Estimates, from a fitted model

The material of interest, Na0.3Ag0.7Br, has an ML-estimated static relative permittivity of 8.8.

The material of interest, Co3SeI3Br, has an ML-estimated band gap of 3.1 eV.

The material of interest, Sc9In13, has an ML-estimated elastic constant C44 of 47.5 GPa.

The material of interest, H6C2SeOBr2, has an ML-estimated volume per atom V₀ of 14.50 Å³ per atom.

The material of interest, ScCuNiSbO6 (R3), has an ML-estimated lattice constant of 0.5419 nm.

The material of interest, HoAgSe2, has an ML-estimated melting point of 1878 K.

The material of interest, KFe(WO4)2, has an ML-estimated high-frequency dielectric constant of 3.20.

The material of interest, La4Co3O8, has an ML-estimated volume modulus of 180 GPa.

The material of interest, Ti0.99H0.01VO3, has an ML-estimated band gap of 1.5 eV.

The material of interest, Mg3Ga2Si3O12, has an ML-estimated volume modulus of 130 GPa.

The material of interest, Li0.8Zn0.2Ge1.9Ga0.1N3, has an ML-estimated band gap of 3.6 eV.

The material of interest, Mg0.26Nb0.74PbO3, has an ML-estimated elastic constant C12 of 76 GPa.

The material of interest, RbTi2BiO6, has an ML-estimated thermal conductivity of 0.157 W/m·K.

The material of interest, Gd6Ge3I5, has an ML-estimated volume per atom V₀ of 31.6 Å³ per atom.

The material of interest, Mg3Zn2Re2SO11, has an ML-estimated band gap of 2.5 eV.

The material of interest, Mg3Al2Ge3O12, has an ML-estimated C11 of 288 GPa.